compound & space group & case & method & IP [eV] \\
\hline
Ba6Mg11F34 & P-1 & (010) surface, from the bulk band edges & ML-r²SCAN & 8.64 \\
Pt15Sc16WO56 & R-3m & (01-15) surface, from the bulk band edges & ML-r²SCAN & 5.47 \\
Ag2CdGeTe2Se2 & C2 & (100) surface, from the bulk band edges & ML-HSE06 & 5.22 \\
(110)-oriented trirutile-type nickel antimonate surface & - & from the bulk band edges & ML-r²SCAN+U & 8.35 \\
(111)-oriented C$_{12}$H$_{18}$O$_5$ surface & P$\bar{1}$ & from the bulk band edges & ML-HSE06 & 6.29 \\
HgZnF4 & C2/c & (11-1) surface, from the bulk band edges & ML-HSE06 & 9.28 \\
(021)-oriented In$_2$HfMoO$_8$ surface & Cmmm & from the bulk band edges & ML-r²SCAN & 7.45 \\
(11$\bar{2}$0)-oriented AgCoSe$_2$ surface & R$\bar{3}$m & from the bulk band edges & ML-HSE06 & 5.58 \\
(102)-oriented Ni$_3$Ti$_2$O$_7$ surface & I4/mmm & from the bulk band edges & ML-HSE06 & 6.79 \\
Al2SeO2 & I41md & (110) surface, from the bulk band edges & ML-r²SCAN+rVV10 & 6.33 \\
(110)-oriented pyrochlore Mn$_2$Sc$_2$O$_7$ surface & - & from the bulk band edges & ML-r²SCAN+U & 6.41 \\
PbAl$_2$O$_4$ (lead aluminate) & Cmcm & (010) slab, from the bulk band edges & ML-r²SCAN+U & 5.83 \\
(001)-oriented AgZn$_2$InSe$_4$ surface & I$\bar{4}$2m & from the bulk band edges & ML-r²SCAN & 5.43 \\
Zn3BeSe4 & I-42m & (110) surface, from the bulk band edges & ML-HSE06 & 6.33 \\
(100)-oriented Si$_3$SnIr$_4$S$_4$ surface & P2$_1$3 & from the bulk band edges & ML-r²SCAN & 5.41 \\
(001)-oriented Ag$_2$Se$_2$O$_7$ surface & P$\bar{1}$ & from the bulk band edges & ML-HSE06 & 8.01 \\